# A fitted model's guesses for materials that may not exist

Q: What does ML-r2SCAN give for Al2O2(CN2) (P63/mmc)?
A: The F$_{vib}$(200 K) is 104.0 meV atom⁻¹.

Task: estimate the ML-r2SCAN+rVV10 result for SnPtSe$_{4}$ (No. 12).
Answer: band gap pressure coefficient -178 meV/GPa

Q: What does ML-r2SCAN give for Cr$_{5}$V$_{5}$ScMgB$_{6}$C$_{6}$ (No. 6)?
A: The lowest bare plasma energy over all polarisations is 1.19 eV.

Q: What does ML-r2SCAN+rVV10 with HSE06 band edges give for a cubic CsF(100)/orthorhombic Ca$_{2}$Al$_{2}$O$_{5}$(110) heterostructure?
A: The conduction band offset ΔE$_{c}$ (positive if lower in Ca$_{2}$Al$_{2}$O$_{5}$) is -1.03 eV.